ML estimates for real and hypothetical materials.

Formula & Space group & Case & Method & Remark & Result \\
\hline
Mo$_3$Fe$_2$SiC & No. 227 & (110)-oriented surface & ML-r²SCAN & - & surface energy γ 2.75 J/m^2 \\
monolayer GaSe on Bi(0001) & - & - & ML-r2SCAN+rVV10 with HSE06 band edges & this method failed a lab check & Schottky barrier to the conduction band 0.64 eV \\
melt-quenched amorphous germanium tin gallium oxide (Sn/(Ge+Sn+Ga) = 0.24, Ga/(Ge+Sn+Ga) = 0.03) & - & - & ML-r2SCAN+rVV10 & a learned potential made the glass & material density 4.43 g/cm^3 \\
ZrGeTe$_4$ (010) [Cmc2$_1$]/B$_6$As (01$\bar{1}$2) [R$\bar{3}$m] & - & - & ML-r2SCAN+rVV10 with HSE06 band edges & - & valence band offset ΔE$_v$ (positive if lower in the substrate) 1.91 eV \\
Sr$_2$CrNbS$_6$ & No. 12 & vacancy-mediated Sr self-diffusion, ion charge: 2, path: the easiest & ML-r2SCAN on a learned potential's paths & - & migration barrier 1.49 eV \\
PbAs$_2$Te$_4$ in bilayer form & - & - & ML-r2SCAN+rVV10 & this method failed a lab check & separation work 0.342 J/m^2 \\
ZrWSb$_2$O$_8$ & No. 36 & - & ML-HSE & - & predicted E$_g$ 3.13 eV \\
Ba$_7$Zn$_{12}$Ga$_{12}$Ni$_5$Sn$_3$ & No. 99 & - & ML-r²SCAN & - & bulk elastic modulus 55 GPa \\
Ru$_3$Lu$_3$Ge$_2$BiO$_{14}$ & No. 2 & vacancy-mediated Ru self-diffusion, ion charge: 2, path: the easiest & ML-r2SCAN on a learned potential's paths & - & migration barrier 2.52 eV \\
Ba5La9Cu6Ag5 & Cc & - & ML-r²SCAN & - & ω$_p$ 1.42 eV \\
CrTiVSe$_4$ & No. 8 & vacant Se site, in the growth that favours it most & ML-r2SCAN+rVV10 with HSE06 band edges & further charges may be stable & midgap formation energy 2.14 eV \\
Cs$_2$Cd$_3$F$_8$ & No. 12 & - & ML-r2SCAN and HSE06 & - & high-frequency dielectric constant 2.11 \\
melt-quenched amorphous Se-Si-As (26 at.% Si and 23 at.% As, balance Se) & - & - & ML-r2SCAN+D3 & a learned potential made the glass & predicted band gap excluding tail states 2.03 eV \\
LuVO$_4$ (100) [I4$_1$/amd]/Ba$_2$BiSbO$_6$ (11$\bar{2}$0) [R$\bar{3}$] & - & - & ML-r2SCAN+rVV10 with HSE06 band edges & - & valence band offset ΔE$_v$ (positive if lower in the substrate) -2.08 eV \\
ordered BaSe$_{0.5}$Te$_{0.5}$ & No. 129 & vacant Te site & ML-HSE & further charges may be stable & ε(+/0) − E$_v$ 2.38 eV \\
YAl$_2$O$_3$N & No. 63 & at 300 K & ML-r²SCAN & - & phonon thermal conductivity of the isotopically pure crystal 10.8 W/m·K \\
KPSi$_3$O$_9$ & No. 188 & - & ML-r²SCAN & - & E$_f$ -2.77 eV per atom \\
Na$_6$SiTc$_2$O$_{10}$ & No. 143 & (0001)-oriented surface, from the bulk band edges & ML-r²SCAN & - & ionization potential 2.96 eV \\
NiMoO$_4$ & No. 63 & (201)-oriented surface, from the bulk band edges & ML-r2SCAN+U & - & ionization potential 8.22 eV \\
Ca$_2$PoSe & No. 166 & at 300 K & ML-r2SCAN+rVV10 & - & phonon thermal conductivity of the isotopically pure crystal 4.7 W/m·K \\
Sc$_2$Si$_2$O$_7$ & No. 92 & (101)-oriented surface & ML-r2SCAN+rVV10 & - & surface energy γ 1.56 J/m^2 \\
BeSbAs & No. 92 & S dopant on an As site, in the growth that favours it most & ML-r2SCAN with HSE06 band edges & further charges may be stable & midgap formation energy 2.01 eV \\
LiInTe2 & I-42d & (110) surface, from the bulk band edges & ML-HSE & - & ionization potential 5.98 eV \\
melt-quenched amorphous tin gallium magnesium oxide (Sn$_{0.78}$Ga$_{0.14}$Mg$_{0.08}$O$_{1.85}$) & - & - & ML-r2SCAN+rVV10 & a learned potential made the glass & ΔE$_{form}$ -1.84 eV per atom \\